ML estimates for known or invented materials (not calculations).

## Co in Pt at 550 K
ML-DFT (r2SCAN) results
Gibbs free energy of grain boundary segregation: 0.04 eV

## Bi in Cu at 500 K
ML-DFT (r2SCAN) results
Gibbs free energy of grain boundary segregation: -1.04 eV

## Re solute in Cu at 450 K
ML-DFT (r2SCAN) results
Gibbs free energy of grain boundary segregation: -0.27 eV

## Te in Al at 700 K
ML-DFT (r2SCAN) results
Gibbs free energy of grain boundary segregation: -1.08 eV